Output of a DFT surrogate for possibly hypothetical materials.

Formula	Theory	Remark	Formation energy relative to the pure elements [eV atom⁻¹]
glassy La-Si-Te-O-N (cation ratio La:Si:Te = 39:38:23, N/(N+O) = 0.16)	ML-r2SCAN+rVV10	a learned potential made the glass	-2.67
glassy ZrLaBaSiOx (Zr:La:Ba:Si = 51:23:15:11)	ML-r2SCAN+rVV10	a learned potential made the glass	-3.58
glassy Ag–Ga–Te–S (16 at.% Ag, 5 at.% Ga, 42 at.% Te and 37 at.% S)	ML-r2SCAN+rVV10	a learned potential made the glass	0.02
glassy Zr-Si-Hf-Y-O-N (cation ratio Zr:Si:Hf:Y = 30:25:23:22, N/(N+O) = 0.5)	ML-r2SCAN+rVV10	a learned potential made the glass	-2.54
glassy AlPbTiOx (Al:Pb:Ti = 48:28:24)	ML-r2SCAN+rVV10	a learned potential made the glass	-2.81
glassy Hf-Lu-O-N (cation ratio Hf:Lu = 60:40, N/(N+O) = 0.42)	ML-r2SCAN+rVV10	a learned potential made the glass	-2.87
glassy SiYOx (Si:Y = 56:44)	ML-r2SCAN+rVV10	a learned potential made the glass	-3.38
a-Ni–Fe–Co–P (67 at.% Ni, 13 at.% Fe, 8 at.% Co and 12 at.% P)	ML-r2SCAN	a learned potential made the glass	-0.10
glassy germanium zinc gallium oxide (Zn/(Ge+Zn+Ga) = 0.16, Ga/(Ge+Zn+Ga) = 0.06)	ML-r2SCAN+rVV10	a learned potential made the glass	-1.71
amorphous Al60Ni30Si10 oxynitride with 5% N	ML-r2SCAN+rVV10	a learned potential made the glass	-2.73
glassy SiAlBCaOx (Si:Al:B:Ca = 63:13:14:10)	ML-r2SCAN+rVV10	a learned potential made the glass	-2.98
glassy ZnAlSnOx (Zn:Al:Sn = 69:21:10)	ML-r2SCAN+rVV10	a learned potential made the glass	-1.97
amorphous Ge29Sb14Se57	ML-r2SCAN+rVV10	a learned potential made the glass	-0.16
amorphous Si73H19C8 at 3.284 g/cm³	ML-r2SCAN+rVV10	a learned potential made the glass	0.31
glassy As–P–Te (41 at.% As, 9 at.% P and 50 at.% Te)	ML-r2SCAN+rVV10	a learned potential made the glass	0.14
glassy HfTiNbOx (Hf:Ti:Nb = 60:33:7)	ML-r2SCAN+rVV10	a learned potential made the glass	-3.54
amorphous Si49Al29Ca22 oxynitride with 50% N	ML-r2SCAN+rVV10	a learned potential made the glass	-2.18
glassy AlYHfOx (Al:Y:Hf = 57:24:19)	ML-r2SCAN+rVV10	a learned potential made the glass	-3.49
glassy Hf-La-O-N (cation ratio Hf:La = 91:9, N/(N+O) = 0.22)	ML-r2SCAN+rVV10	a learned potential made the glass	-3.28
amorphous Ni80B20 at 3.274 g/cm³	ML-r2SCAN+rVV10	a learned potential made the glass	0.29
amorphous Si39H61 at 1.831 g/cm³	ML-r2SCAN+rVV10	a learned potential made the glass	0.11
glassy SiHfAlOx (Si:Hf:Al = 62:27:11)	ML-r2SCAN+rVV10	a learned potential made the glass	-3.16
glassy C:H (21 at.% H, ρ = 2.279 g/cm³)	ML-r2SCAN+rVV10	a learned potential made the glass	0.39
glassy Si0.296C0.481N0.222:H (19 at.% H, ρ = 2.777 g/cm³)	ML-r2SCAN+rVV10	a learned potential made the glass	-0.12